Surrogate-model predictions

Co2Si(001)/Ca2Ge(100) junction by ML-r2SCAN+rVV10 (remark: this method failed a lab check: work of separation) => interface separation energy 1.6 J m-2
CaSnF6(01-12)/CdCN2(01-12) junction by ML-r2SCAN+rVV10 => interface separation energy 0.4 J m-2
GeF2(011)/YPtSb(110) junction by ML-r2SCAN+rVV10 => interface separation energy 1.1 J m-2
Pmmn Ag3Sn(100) on I41/amd YSi2(001) by ML-r2SCAN+rVV10 => interface separation energy 1.6 J m-2
P4/mmm MnPt(001) on Fm-3m NaCl(100) by ML-r2SCAN+rVV10 (remark: this method failed a lab check: work of separation) => interface separation energy 0.6 J m-2
Sn(100) on C-ended Ti3AlC(111) (antiperovskite structure) by ML-r2SCAN+rVV10 (remark: this method has passed no lab check, and failed one on pairs that react) => work of interfacial separation per unit area 2.1 J m-2
HoTl(110)/ScAuSn(110) junction by ML-r2SCAN+rVV10 (remark: this method failed a lab check: work of separation) => interface separation energy 2.2 J m-2
Hf(0001)/KBr(001) (rock salt structure) by ML-r2SCAN+rVV10 (remark: this method failed a lab check: a work of adhesion's change between two substrates) => work of interfacial separation per unit area 0.5 J m-2
Pm-3m ZrRu(110) on P63/mmc Hf3Al3C5(0001) by ML-r2SCAN+rVV10 => interface separation energy 3.4 J m-2
YGe3(010)/MoC(10-10) junction by ML-r2SCAN+rVV10 => interface separation energy 3.4 J m-2
Tb(10-10)/LaZn5(0001) junction by ML-r2SCAN+rVV10 => interface separation energy 2.7 J m-2
I4/mmm Bi2O2Se(101) on P-3m1 SnSe2(0001) by ML-r2SCAN+rVV10 => interface separation energy 0.3 J m-2
HfIr3(111)/CoGe(100) junction by ML-r2SCAN+rVV10 => interface separation energy 4 J m-2
ScNi2(100)/TiSb2(110) junction by ML-r2SCAN+rVV10 => interface separation energy 3 J m-2
Cu(100)/Th(110) junction by ML-r2SCAN+rVV10 => interface separation energy 2.7 J m-2
PtIn2(111)/Cr3C(010) junction by ML-r2SCAN+rVV10 => interface separation energy 3.3 J m-2